crystal, space group, method, bulk elastic modulus [GPa]
La8DyAl10Cr4Ag, "I4/mmm, No. 139", ML-r2SCAN meta-GGA, 57
Hf2SnO2, "I4/mmm, No. 139", ML-r2SCAN meta-GGA, 144
Nb6CuNi2N12, "C2/c, No. 15", ML-r2SCAN meta-GGA, 223
Ni9Pt7WS7O48, "P42nm, No. 102", ML-r2SCAN+U, 163